Output of a DFT surrogate for real and hypothetical materials (not calculations)

We ran ML-r2SCAN on CaYIn4 [I-4m2] and found that its resistivity–mean free path product along the worst axis is 22.1 ×10⁻¹⁶ Ω m².
When BaHf(AsO4)2 [C2/m] is calculated with ML-r2SCAN+U, the phonon contribution to the Helmholtz free energy (T = 100 K) is 67.1 meV/atom.
When Hf2V2C3 [C2/m] is calculated with ML-r2SCAN, the Re(ε) at 633 nm is 3.1.
We ran ML-HSE06 on interstitial N in Zn2NF [I41/amd] (remark: further charges may be stable) and found that its trap depth Ec − Et (0/+) is 1.14 eV.
We ran ML-r2SCAN+U on NiPt3Sb2(VO4)6 [R3] and found that its bandgap pressure coefficient αP is -13 meV/GPa.
When CaHf2Al4In2Ag7 [C2/c] is calculated with ML-r2SCAN, the interconnect figure of merit ρλ is 23.5 ×10⁻¹⁶ Ω m².
When BaAg3PF3 [P4mm] is calculated with ML-r2SCAN, the optical reflectivity R at 450 nm is 19.9 %.
When HfGe2 [Fddd] is calculated with ML-BEEF-vdW, the Fermi-level density of states is 0.308 per eV per atom.